1. Y4Sc16Ta7V (space group I4/mmm), (103) surface: ML-r2SCAN work function φ 3.23 eV
2. Zr2Ti3N4 (space group P-3m1), (10-12) slab: ML-r2SCAN work function φ 2.80 eV
3. V12Zn3Al (space group Pmmm), (112) slab: ML-r2SCAN work function φ 4.02 eV
4. TbAuHg2 (space group Cmcm), (010) slab: ML-r2SCAN work function φ 4.12 eV
5. vanadium (space group Pm-3n), (211) slab: ML-r2SCAN work function φ 4.04 eV
6. Zr2TlGa3 (space group Cmmm), (110) surface: ML-r2SCAN work function φ 4.06 eV
7. Mn3Ru (space group P4/mmm), (211) slab: ML-r2SCAN work function φ 4.13 eV
8. BaTiBi3 (space group Pbcm), (010) slab: ML-r2SCAN+rVV10 work function φ 3.69 eV